glassy Al2O3–HfO2–SiO2 (32.5 mol% Al2O3, 38.4 mol% HfO2, 29.1 mol% SiO2) | ML-r2SCAN with HSE06's shift (remark: a learned potential made the glass; this method failed a lab check) | predicted Tauc band gap: 5.99 eV
Y in the Ir matrix (T = 600 K) | ML-r²SCAN | intergranular segregation free energy: -1.48 eV
Ba2ZnAs2 (110) on top of monoclinic Ga2O3 (100) | ML-r2SCAN+rVV10 (remark: this method failed a lab check) | ideal work of separation: 0.59 J/m^2
Au (100)/PtTe2 monolayer junction | ML-r2SCAN+rVV10 with HSE06 band edges (remark: this method failed a lab check) | barrier height ΦBn: 0.79 eV
RhPd2Pt9 (space group P4/mmm) | ML-r²SCAN | unscreened plasma frequency: 6.15 eV
orthorhombic Th2Mn3AsPt2 (space group Immm, No. 71) | ML-r²SCAN | ΔHf: -0.83 eV/atom
In (101)/MoSSe monolayer (Se side down) junction | ML-r2SCAN+rVV10 | work per unit area to rigidly separate the interface: 0.44 J/m^2
monoclinic GaP (space group P21/c, No. 14), (111)-oriented surface | ML-r2SCAN+rVV10 | surface energy σ: 0.86 J/m^2
amorphous Mg44Zn35Sn21 oxide | ML-r2SCAN+rVV10 (remark: a learned potential made the glass) | mass per unit volume: 4.93 g/cc
orthorhombic Re3AlNbMn2Ti2Ta7 (space group Cmmm, No. 65) | ML-PBEsol | K0: 226 GPa
Cr (110)/TaSi2 (0001) | ML-r2SCAN+rVV10 (remark: this method failed a lab check) | ideal work of separation: 4.57 J/m^2
Mg5Au (space group Cmcm) | ML-r²SCAN | resistivity ρ at 300 K: 9.3 μΩ-cm
4H-SiC (000-1) with an YCu5 overlayer | ML-r²SCAN | interfacial energy per unit area (γ_int): 1.34 J/m^2
WMoSe2S2 (space group P3m1) | ML-HSE06+D3 | predicted band gap Eg: 0.88 eV
monoclinic ZnSi2O5 (space group P21, No. 4) | ML-r²SCAN | isotopically pure average lattice thermal conductivity at room temperature (r2SCAN, BTE): 3.5 W m-1 K-1
monoclinic MnCaP4O12 (space group C2/c, No. 15) | ML-HSE06 | predicted band gap Eg: 5.88 eV
O-terminated diamond (110) with a Ni overlayer | ML-r2SCAN with HSE06 band edges (remark: this method failed a lab check) | barrier height ΦBn: 3.72 eV
tetragonal Hf2ZnSr2O7 (space group P-421m, No. 113), Nb-on-Hf substitution | ML-HSE06 (remark: further charges may be stable) | trap level Et − Ev (+1/0): 3.77 eV
Ag2HPO4 (space group P-1) | ML-r²SCAN (remark: without LO-TO splitting) | highest phonon wavenumber at q = 0 (without LO–TO splitting): 2486 cm^-1
trigonal SiO2 (space group P3121, No. 152), Mg-on-O substitution | ML-r2SCAN with HSE06 band edges (remark: further charges may be stable) | trap level Et − Ev (+1/0): 4.35 eV
AgCd2GaSe2S2 (space group Cm), interstitial Cl | an ML model of the study of a defect (r2SCAN+rVV10, against HSE06's band edges) (remark: further charges may be stable) | defect formation energy for a midgap Fermi level, minimized over the allowed atomic chemical potentials: 1.60 eV
hexagonal Zr2AlCr3 (space group P63/mmc, No. 194), vacancy-mediated Al self-diffusion, path: the easiest | ML-r2SCAN on a learned potential's paths | migration barrier: 1.32 eV
monoclinic Zn3Hg2TeO8 (space group C2/m, No. 12) | ML-r2SCAN+U | K0: 112 GPa
cubic BaTe (space group Fm-3m, No. 225), K-on-Ba substitution | ML-r2SCAN+rVV10 with HSE06 band edges (remark: further charges may be stable) | trap level Et − Ev (0/-1): 0.18 eV